Surrogate-model predictions

## WS2(0001) with a GaSb(111)A overlayer
ML-estimated r²SCAN+rVV10 results
work of separation: 0.3 J/m²

## HfW2(100) with a Sr(0001) overlayer
ML-estimated r²SCAN+rVV10 results
work of separation: 2.3 J/m²

## P6/mmm TaB2(10-12) on P-3m1 TiSe2(0001)
ML-estimated r²SCAN+rVV10 results
work of separation: 1.5 J/m²

## NbAs(001) with a CrSb(10-10) overlayer
ML-estimated r²SCAN+rVV10 results
work of separation: 2.9 J/m²

## tetragonal ZrO2(001) with a Cu2GeTe3(010) overlayer
ML-estimated r²SCAN+rVV10 results
remark: this method failed a lab check: work of separation
work of separation: 0.3 J/m²

## Ta2C(01-11) with a NdHg(111) overlayer
ML-estimated r²SCAN+rVV10 results
work of separation: 2.4 J/m²

## Im-3m K(110) on Pm-3m Ni3Si(110)
ML-estimated r²SCAN+rVV10 results
work of separation: 1.2 J/m²

## TiAl3(112) with a MnPd(101) overlayer
ML-estimated r²SCAN+rVV10 results
work of separation: 3.2 J/m²

## TaN(11-20) (P-62m) with a RuAl(110) overlayer
ML-estimated r²SCAN+rVV10 results
work of separation: 3.3 J/m²

## HfSe3(001) with a NiB(010) overlayer
ML-estimated r²SCAN+rVV10 results
remark: this method failed a lab check: work of separation
work of separation: 0.8 J/m²

## P-6m2 NbN(10-11) on Pnma SrZnO2(001)
ML-estimated r²SCAN+rVV10 results
remark: this method failed a lab check: work of separation
work of separation: 2.6 J/m²

## MgS(100) with a TaO2(100) overlayer
ML-estimated r²SCAN+rVV10 results
remark: this method failed a lab check: work of separation
work of separation: 0.5 J/m²